Estimated by a model fitted to DFT

At the estimated r2SCAN+rVV10 level, the Mo(110) [Im-3m]/BaBiO3(010) [C2/m] interface (remark: this method failed a lab check: work of separation) shows a work of separation W_sep of 3.43 J/m^2.
According to estimated r2SCAN+rVV10, P63/mmc Al5C3N(0001) on F-43m GaSb(111)B has a work of separation W_sep of 0.62 J/m^2.
According to estimated r2SCAN+rVV10, the Cu(111) [Fm-3m]/ZnTe(111)B [F-43m] interface (remark: this method failed a lab check: work of separation) has a work of separation W_sep of 1.04 J/m^2.
At the estimated r2SCAN+rVV10 level, Cmcm LaRh(010) on Pm-3m TaIr3(100) shows a work of separation W_sep of 3.32 J/m^2.
At the estimated r2SCAN+rVV10 level, the PrHg(100) [Pm-3m]/RbNdSe2(10-14) [R-3m] interface (remark: this method failed a lab check: work of separation) shows a work of separation W_sep of 1.12 J/m^2.
At the estimated r2SCAN+rVV10 level, a Ce(111) coating on Ti-terminated Ti2AlC(0001) (211 MAX type) (remark: this method has passed no lab check, and failed one on pairs that react) shows a work of separation W_sep of 3.04 J/m^2.
At the estimated r2SCAN+rVV10 level, Im-3m Mo(110) on F-43m CdSe(100) (remark: this method failed a lab check: work of separation) shows a work of separation W_sep of 2.42 J/m^2.
At the estimated r2SCAN+rVV10 level, the SrTiN2(001) [P4/nmm]/LiOH(001) [P4/nmm] interface shows a work of separation W_sep of 0.77 J/m^2.
According to estimated r2SCAN+rVV10, the MgBe2N2(10-11) [P-3m1]/K2PtS2(011) [Immm] interface has a work of separation W_sep of 0.49 J/m^2.
According to estimated r2SCAN+rVV10, the Hf5Si3(0001) [P63/mcm]/W2B(001) [I4/mcm] interface has a work of separation W_sep of 4.69 J/m^2.
According to estimated r2SCAN+rVV10, the YNi2(100) [Fd-3m]/TaAs2(20-1) [C2/m] interface has a work of separation W_sep of 2.94 J/m^2.
At the estimated r2SCAN+rVV10 level, the Ag(110) [Fm-3m]/Sr2SnS4(010) [Ama2] interface (remark: this method failed a lab check: work of separation) shows a work of separation W_sep of 0.76 J/m^2.
According to estimated r2SCAN+rVV10, the Co2MnGa(100) [Fm-3m]/RbLuS2(0001) [R-3m] interface (remark: this method failed a lab check: work of separation) has a work of separation W_sep of 0.4 J/m^2.
According to estimated r2SCAN+rVV10, the LiGa(110) [Fd-3m]/BaGeF6(01-12) [R-3m] interface (remark: this method failed a lab check: work of separation) has a work of separation W_sep of 0.84 J/m^2.
According to estimated r2SCAN+rVV10, the Au(100) [Fm-3m]/Bi2TeO5(100) [Aem2] interface (remark: this method failed a lab check: work of separation) has a work of separation W_sep of 0.64 J/m^2.
According to estimated r2SCAN+rVV10, the RuGa2(001) [Fddd]/InSe(0001) [P63/mmc] interface has a work of separation W_sep of 0.68 J/m^2.
According to estimated r2SCAN+rVV10, Pm-3m TmAu(110) on P-3m1 PtTe2(0001) has a work of separation W_sep of 1.67 J/m^2.
According to estimated r2SCAN+rVV10, the YPt2(111) [Fd-3m]/Be2C(111) [Fm-3m] interface (remark: this method failed a lab check: work of separation) has a work of separation W_sep of 1.97 J/m^2.
According to estimated r2SCAN+rVV10, the Si3N4(10-10) [P63/m]/BaZnF4(110) [Cmc21] interface has a work of separation W_sep of 1.69 J/m^2.
At the estimated r2SCAN+rVV10 level, P63/mmc NiAs(10-10) on I-42d CuGaS2(110) (remark: this method failed a lab check: work of separation) shows a work of separation W_sep of 1.18 J/m^2.
At the estimated r2SCAN+rVV10 level, Pmmn TaNi3(010) on P4/mmm MnPt(110) shows a work of separation W_sep of 4.31 J/m^2.
According to estimated r2SCAN+rVV10, the Sr2Ge(010) [Pnma]/BaAgSb(0001) [P63/mmc] interface has a work of separation W_sep of 0.77 J/m^2.
According to estimated r2SCAN+rVV10, the TaGe2(0001) [P6222]/SrMg(100) [Pm-3m] interface has a work of separation W_sep of 1.99 J/m^2.
At the estimated r2SCAN+rVV10 level, Pm-3m Sc3InN(111) on Fm-3m SrF2(111) (remark: this method failed a lab check: work of separation) shows a work of separation W_sep of 1.25 J/m^2.
At the estimated r2SCAN+rVV10 level, the CoAl(100) [Pm-3m]/NaCl(100) [Fm-3m] interface (remark: this method failed a lab check: work of separation) shows a work of separation W_sep of 0.89 J/m^2.
At the estimated r2SCAN+rVV10 level, the PrPt2(111) [Fd-3m]/Bi2Se3(0001) [R-3m] interface (remark: this method failed a lab check: work of separation) shows a work of separation W_sep of 1.81 J/m^2.
According to estimated r2SCAN+rVV10, the V3B4(001) [Immm]/AgInS2(101) [I-42d] interface (remark: this method failed a lab check: work of separation) has a work of separation W_sep of 2.23 J/m^2.
At the estimated r2SCAN+rVV10 level, Pm-3m ThTe(110) on Pbcn W2C(010) shows a work of separation W_sep of 3.46 J/m^2.
At the estimated r2SCAN+rVV10 level, P-31c Ti3O(10-10) on P-31m Li2ZrF6(10-10) (remark: this method failed a lab check: work of separation) shows a work of separation W_sep of 1.16 J/m^2.
According to estimated r2SCAN+rVV10, the Pd4S(001) [P-421c]/LaTe(100) [Fm-3m] interface has a work of separation W_sep of 2.63 J/m^2.
At the estimated r2SCAN+rVV10 level, a Ru(0001) coating on BeAl2O4(100) (olivine type) (remark: this method failed a lab check: a work of adhesion's change between two substrates) shows a work of separation W_sep of 1.69 J/m^2.
According to estimated r2SCAN+rVV10, P63/mmc Zr(10-10) on Pna21 CdP2(100) (remark: this method failed a lab check: work of separation) has a work of separation W_sep of 2.56 J/m^2.